Values estimated by a neural network for possibly hypothetical materials (not first-principles results).

[ML-r2SCAN+D3] a-Se-Ga-S (23 at.% Ga and 10 at.% S, balance Se) (remark: a learned potential made the glass): predicted bandgap without tail states = 1.33 eV
[ML-r2SCAN+rVV10] α-W(100)/rhombohedral KLaO₂(101̄4) interface (remark: this method failed a lab check): work of separation = 1.62 J/m^2